All results below come from a machine-learned surrogate that estimates what the named method would give; none is a calculation or measurement. Some random noise has been added.

Method: ML-predicted HSE06; property: neutral complex binding energy; structure: the C_O substitutional defect immediately neighbouring Sb substituting for O in anatase TiO2; value: 1.8 eV.
The attachment energy (one extra neutral interstitial joining a neutral cluster, positive if bound) obtained with ML-predicted HSE06 for germanium containing one Al atom in an interstitial position attached to a vacancy with four As on neighbouring lattice sites is 3.3 eV.
For the Ti2In5/Si(001) heterointerface hosting the Zn interstitial (remark: an idealized interface), the interfacial dopant segregation energy expected from ML-predicted r2SCAN is -2.2 eV.
Turning to Zr occupying one La site as a nearest neighbour of a single La vacancy in LaAlO3, the ML-predicted HSE06 pair binding energy (energy of the isolated neutral defects minus that of the neutral pair) amounts to 4.1 eV.
